| Formula | Space group | System | Theory | Remark | Result |
|---|---|---|---|---|---|
| Ta2Rh9Zn | P4/mmm | - | ML-PBEsol | - | resistivity at 300 K 17 μΩ cm |
| Tm4Si2O7S3 | I41/amd | (100) surface | ML-r2SCAN | 4f levels left out | ionization potential 5.7 eV |
| Ca4Cl3F21Mn8 | P4_2/mnm | - | ML-HSE06 | - | electronic permittivity 2.3 |
| Ag2BF6Li | P1 | - | ML-r2SCAN | - | electron effective mass 0.7 m_e |
| orthorhombic perovskite KNbO3(010) covered by B2 LiTl(100) | - | - | ML-r2SCAN+rVV10 with HSE06 band edges | this method failed a lab check | electron barrier -0.2 eV |
| cesium silver fluoride Cs2AgF4 | P2_1/c | - | ML-r2SCAN | without LO-TO splitting | highest zone-center phonon 440 cm-1 |
| Pb(111) on a TiO2(100) (rutile type) substrate | - | - | ML-r2SCAN+rVV10 | this method failed a lab check | work of separation 0.4 J/m² |
| BPd4Pt3 | Cm | - | ML-r2SCAN | - | plasma frequency 4.7 eV |